{"formula": "In2CuAgS4", "sg": "I-42m", "case": "nitrogen-on-sulfur substitution (N_S)", "xc": "ML-r2SCAN with HSE06 band edges", "remark": "further charges may be stable", "E(0/−1) - E_VBM [eV]": 0.5}
{"formula": "CaAl4CoGe5", "sg": "C2/m", "case": "(001) surface", "xc": "ML-RPBE", "RPBE ΔE_ads(*N) [eV]": 0.2}
{"formula": "YBa2LiH4O2", "sg": "Pbcn", "xc": "ML-PBE0", "predicted electronic band gap [eV]": 4.5}
{"formula": "GaSc3O6", "sg": "P1", "xc": "ML-r2SCAN+U", "clamped-ion dielectric permittivity ε(∞)": 4.2}